SrTl2Br8 (I422); ML-r2SCAN+rVV10; electron effective mass along c 0.4 mₑ
Ba2LaCu5S6 (C2/m); ML-DFT (r2SCAN); electron effective mass along c 0.9 mₑ
Sr2AlAsTe5 (Cmc21); ML-r2SCAN+rVV10; electron effective mass along c 0.8 mₑ
Ag2NiPt2O6 (R-3); ML-r2SCAN+U+rVV10; electron effective mass along c 0.7 mₑ